{"formula": "amorphous Ga94Pb6 oxynitride with 53% N", "xc": "ML-r2SCAN+rVV10", "remark": "a learned potential made the glass", "formation energy [eV/atom]": -1.17}
{"formula": "GaSiOx glass (Ga:Si = 59:41)", "xc": "ML-r2SCAN+rVV10", "remark": "a learned potential made the glass", "formation energy [eV/atom]": -2.38}
{"formula": "Co–Sc–Ta glass (46 at.% Co, 30 at.% Sc and 24 at.% Ta)", "xc": "ML-r2SCAN", "remark": "a learned potential made the glass", "formation energy [eV/atom]": -0.03}
{"formula": "amorphous Sb49Te23S28", "xc": "ML-r2SCAN+rVV10", "remark": "a learned potential made the glass", "formation energy [eV/atom]": -0.06}
{"formula": "amorphous Nb49Si43Al8 oxynitride with 18% N", "xc": "ML-r2SCAN+rVV10", "remark": "a learned potential made the glass", "formation energy [eV/atom]": -2.55}
{"formula": "InAlHfOx glass (In:Al:Hf = 76:16:8)", "xc": "ML-r2SCAN+rVV10", "remark": "a learned potential made the glass", "formation energy [eV/atom]": -2.18}
{"formula": "Ge–Se–S glass (42 at.% Ge, 44 at.% Se and 14 at.% S)", "xc": "ML-r2SCAN+rVV10", "remark": "a learned potential made the glass", "formation energy [eV/atom]": -0.18}
{"formula": "WSnSiGaOx glass (W:Sn:Si:Ga = 35:30:20:15)", "xc": "ML-r2SCAN+rVV10", "remark": "a learned potential made the glass", "formation energy [eV/atom]": -2.16}
{"formula": "Al-Sr-O-N glass (cation ratio Al:Sr = 94:6, N/(N+O) = 0.07)", "xc": "ML-r2SCAN+rVV10", "remark": "a learned potential made the glass", "formation energy [eV/atom]": -3.08}
{"formula": "zirconium silicon oxide glass (Si/(Zr+Si) = 0.44)", "xc": "ML-r2SCAN+rVV10", "remark": "a learned potential made the glass", "formation energy [eV/atom]": -3.32}
{"formula": "HfZrAlOx glass (Hf:Zr:Al = 91:5:4)", "xc": "ML-r2SCAN+rVV10", "remark": "a learned potential made the glass", "formation energy [eV/atom]": -3.71}
{"formula": "NbZrLaOx glass (Nb:Zr:La = 50:31:19)", "xc": "ML-r2SCAN+rVV10", "remark": "a learned potential made the glass", "formation energy [eV/atom]": -3.29}
{"formula": "Ni–Hf glass (83 at.% Ni and 17 at.% Hf)", "xc": "ML-r2SCAN", "remark": "a learned potential made the glass", "formation energy [eV/atom]": -0.20}
{"formula": "amorphous Rb40Al33La27 oxide", "xc": "ML-r2SCAN+rVV10", "remark": "a learned potential made the glass", "formation energy [eV/atom]": -3.03}
{"formula": "Si–Te glass (58 at.% Si and 42 at.% Te)", "xc": "ML-r2SCAN+rVV10", "remark": "a learned potential made the glass", "formation energy [eV/atom]": 0.09}
{"formula": "Mo–Ge–Sb–Se glass (12 at.% Mo, 17 at.% Ge, 5 at.% Sb and 66 at.% Se)", "xc": "ML-r2SCAN+rVV10", "remark": "a learned potential made the glass", "formation energy [eV/atom]": -0.30}